Estimates for ideal, clean interfaces

compound  functional  remark  interface separation energy [J/m^2]
film of monoclinic Nb₆C₅(021) on cubic titanium carbide (100)  ML-r²SCAN+rVV10  -  2.56
film of zinc-blende zinc telluride (100) on tetragonal lead titanate (210)  ML-r²SCAN+rVV10  -  0.86
film of cubic cobalt disilicide (111) on cubic rubidium hexachloroplumbate (111)  ML-r²SCAN+rVV10  this method failed a lab check: work of separation  1.27
film of hexagonal Ti₂GaC(0001) on tetragonal tetrapalladium sulfide (110)  ML-r²SCAN+rVV10  -  4.97
film of monoclinic cobalt monogermanide (100) on rhombohedral diyttrium carbide (10-14)  ML-r²SCAN+rVV10  -  3.25
film of hexagonal titanium diboride (10-11) on cubic lithium chloride (100)  ML-r²SCAN+rVV10  this method failed a lab check: work of separation  0.41
film of α-Ti₃SiC₂(0001) on triclinic CaGe₂O₅(010)  ML-r²SCAN+rVV10  this method failed a lab check: work of separation  2.66
film of hexagonal cobalt(0001) on cubic lead sulfide (100)  ML-r²SCAN+rVV10  this method failed a lab check: work of separation  1.85